Estimated by a model fitted to DFT

surrogate r²SCAN+rVV10 predicts that tetragonal RbAlF<sub>4</sub>(001) covered by tetragonal TaNi<sub>2</sub>(001) (remark: this method failed a lab check: work of separation) has an interfacial work of separation of 0.2 J/m2.

surrogate r²SCAN+rVV10 predicts that rhombohedral TlErS<sub>2</sub>(0001) covered by orthorhombic AuSn<sub>4</sub>(110) (remark: this method failed a lab check: work of separation) has an interfacial work of separation of 0.42 J/m2.